{"compound": "AgPd4Pt8", "space_group": "C2/m", "method": "ML-r2SCAN", "interband ε_2 averaged over 800–2500 nm": 74.1}
{"compound": "RbFe(CO3)2", "space_group": "Pm", "method": "ML-r2SCAN+U shifted to the HSE06 gap", "zero-frequency electronic birefringence Δn(0)": 0.144}